# A fitted model's guesses for possibly hypothetical materials

Calculations on H2YHfN3 (P2/m) with ML-r²SCAN yield a bulk modulus of 95 GPa.
Calculations on InPd₈S₂ (P4mm) with ML-r²SCAN yield a bulk modulus of 146 GPa.
Calculations on ordered MgSi₀.₅Sn₀.₅Sb₁.₅P₀.₅ (P2₁) with ML-r²SCAN yield a bulk modulus of 48.0 GPa.
With ML-r²SCAN, we obtain for caesium monofluorophosphate (Cs₂PO₃F) (P2₁) a bulk modulus of 22.4 GPa.
Calculations on BaCaS2 (P4/nmm) with ML-r2SCAN+rVV10 yield a bulk modulus of 51.4 GPa.
With ML-r2SCAN+rVV10, we obtain for AtSb₅Sr₈ (I4̄) a bulk modulus of 32.6 GPa.
With ML-r2SCAN+rVV10, we obtain for IInPbSb (Pmm2) a bulk modulus of 26.6 GPa.
Calculations on Na4PtHf4N6 (P2/m) with ML-r²SCAN yield a bulk modulus of 92 GPa.
Calculations on C₂₂H₁₈CdN₈O₈ (P1̄) with ML-r2SCAN+U yield a bulk modulus of 17.5 GPa.
Calculations on As₂CsGa₂O₇Rb (Imm2) with ML-r²SCAN yield a bulk modulus of 41.7 GPa.
With ML-r²SCAN, we obtain for Ca₈Fe₅In₃Ru₃Sc₆ (R3̄m) a bulk modulus of 53 GPa.
With ML-r²SCAN, we obtain for CuGeN₄Ti₂ (P3m1) a bulk modulus of 211 GPa.
With ML-r²SCAN, we obtain for AgAu₆Zn₅ (Cmmm) a bulk modulus of 133 GPa.
Calculations on IrMnO₅V (Cmc2₁) with ML-r2SCAN+U yield a bulk modulus of 135 GPa.
With ML-r²SCAN, we obtain for CrFeMoTi₃ (F4̄3m) a bulk modulus of 135 GPa.
Calculations on F₈H₁₄N₂O₂₀Sr₁₁Zn (P1) with ML-r2SCAN+rVV10 yield a bulk modulus of 47.0 GPa.